- Pd5SbSe in P4/mmm, No. 123, migration of the Se vacancy, path: the easiest: ML-r²SCAN on a learned potential's paths diffusion energy barrier 1.7 eV
- UTlOBr4 in C2/m, No. 12, migration of the Tl vacancy, ion charge: 2, path: the easiest: ML-r²SCAN on a learned potential's paths diffusion energy barrier 0.7 eV
- La4Ti2ReO12 in R-3, Re migration by the interstitial mechanism, charge: 2, path: the easiest: ML-r²SCAN+U on a learned potential's paths diffusion energy barrier 1.4 eV
- C7H15NO5 in P21, H migration by the interstitial mechanism, charge: 2, path: the easiest: ML-r²SCAN+U on a learned potential's paths diffusion energy barrier 0.4 eV
- Co4Ga2CrMnC2 in P4/mmm, No. 123, migration of the C vacancy, path: the easiest: ML-r²SCAN on a learned potential's paths diffusion energy barrier 2.4 eV
- UPt7Zn2 in C2/m, Pt migration by the vacancy mechanism, path: the easiest: ML-r²SCAN on a learned potential's paths diffusion energy barrier 1.2 eV
- Zr2ThO6 in P-1, No. 2, migration of the O vacancy, ion charge: -2, path: the easiest: ML-HSE06 on a learned potential's paths diffusion energy barrier 0.7 eV
- Hf3ZrO8 in P1, O migration by the vacancy mechanism, charge: -2, path: the easiest: ML-r²SCAN on a learned potential's paths diffusion energy barrier 0.6 eV
- AuLa2Sb4 in P-4m2, No. 115, migration of the Au vacancy, path: the easiest: ML-r²SCAN on a learned potential's paths diffusion energy barrier 0.8 eV
- Y7ScO12 in C2/c, O migration by the vacancy mechanism, charge: -2, path: the easiest: ML-r²SCAN on a learned potential's paths diffusion energy barrier 1.0 eV
- NpPb2NaO6 in P2_1/c, No. 14, migration of the Na vacancy, ion charge: 2, path: the easiest: ML-r²SCAN on a learned potential's paths diffusion energy barrier 1.2 eV
- PaAcO4 in I4_1/amd, No. 141, migration of the Pa vacancy, ion charge: 2, path: the easiest: ML-HSE06 on a learned potential's paths diffusion energy barrier 3.2 eV
- ZnLaAs5O13 in P2_1, No. 4, diffusion of interstitial La, ion charge: 3, path: the easiest: ML-HSE06 on a learned potential's paths diffusion energy barrier 1.8 eV
- NaCaF3 in Pm-3m, F migration by the interstitial mechanism, charge: -1, path: the easiest: ML-r²SCAN on a learned potential's paths diffusion energy barrier 0.3 eV
- MoCuO4 in P2/c, No. 13, migration of the O vacancy, ion charge: -2, path: the easiest: ML-r²SCAN+U on a learned potential's paths diffusion energy barrier 0.9 eV
- ScPdMn in F-43m, Sc migration by the vacancy mechanism, path: the easiest: ML-r²SCAN on a learned potential's paths diffusion energy barrier 0.8 eV
- AgCu7 in Fm-3m, No. 225, diffusion of interstitial Cu, path: the easiest: ML-r²SCAN on a learned potential's paths diffusion energy barrier 0.1 eV
- Pd2Si in Pnnm, No. 58, migration of the Pd vacancy, path: the easiest: ML-r²SCAN on a learned potential's paths diffusion energy barrier 1.1 eV
- NbTaAg2O6 in R3, No. 146, diffusion of interstitial Ag, ion charge: 1, path: the easiest: ML-r²SCAN on a learned potential's paths diffusion energy barrier 0.3 eV
- FeCd2SbO6 in P2_1/c, No. 14, migration of the Cd vacancy, ion charge: 2, path: the easiest: ML-r²SCAN+U on a learned potential's paths diffusion energy barrier 2.3 eV
- ZnS in P6_3mc, No. 186, migration of the Zn vacancy, ion charge: 2, path: the easiest: ML-r²SCAN on a learned potential's paths diffusion energy barrier 1.2 eV
- CsAg2InS3 in P21/c, Ag migration by the vacancy mechanism, charge: 1, path: the easiest: ML-HSE06 on a learned potential's paths diffusion energy barrier 0.4 eV
- ScYO3 in Pnma, No. 62, migration of the O vacancy, ion charge: -2, path: the easiest: ML-HSE06 on a learned potential's paths diffusion energy barrier 0.5 eV
- AuNi3In6Rb in P2_1, No. 4, migration of the In vacancy, path: the easiest: ML-HSE06 on a learned potential's paths diffusion energy barrier 0.9 eV
- Mg4Se3S in P-43m, S migration by the interstitial mechanism, path: the easiest: ML-r²SCAN on a learned potential's paths diffusion energy barrier 0.6 eV
- ZrGeSeS3 in Pm, No. 6, diffusion of interstitial Zr, ion charge: 2, path: the easiest: ML-r²SCAN on a learned potential's paths diffusion energy barrier 1.4 eV
- Ni10Ga9Ti15Ge4 in Cmmm, No. 65, migration of the Ti vacancy, path: the easiest: ML-r²SCAN on a learned potential's paths diffusion energy barrier 1.3 eV
- SnBa3O in Pm-3m, No. 221, diffusion of interstitial O, path: the easiest: ML-r²SCAN+rVV10 on a learned potential's paths diffusion energy barrier 0.6 eV
- C5H10N2O in Cc, No. 9, migration of the N vacancy, ion charge: 2, path: the easiest: ML-HSE06 on a learned potential's paths diffusion energy barrier 1.2 eV
- WLaO4Br in P-1, No. 2, diffusion of interstitial Br, ion charge: 2, path: the easiest: ML-r²SCAN on a learned potential's paths diffusion energy barrier 0.5 eV
- Cu2Au in Fm-3m, No. 225, diffusion of interstitial Cu, path: the easiest: ML-r²SCAN on a learned potential's paths diffusion energy barrier 0.1 eV
- In5Y3O12 in R32, No. 155, migration of the Y vacancy, ion charge: 3, path: the easiest: ML-r²SCAN on a learned potential's paths diffusion energy barrier 2.7 eV